These calculated values have been blurred a little, so none is exact

Sc2O3 (Ia-3), chlorine migration by the interstitial mechanism, bixbyite, charge +1 | approximate HSE06 | kinetic barrier to long-range diffusion (in all three dimensions) 2.2 eV
alpha-Al2O3, C on the Al sublattice and the Zr-on-Al substitution on neighbouring sites | approximate HSE06 (remark: C_Al–Zr_Al(-3) has rearranged away from the named sites; the host may rearrange around C_Al–Zr_Al(-3); C_Al–Zr_Al(-4) has rearranged away from the named sites; the host may rearrange around C_Al–Zr_Al(-4)) | ε(-3/-4) − E_V 6.24 eV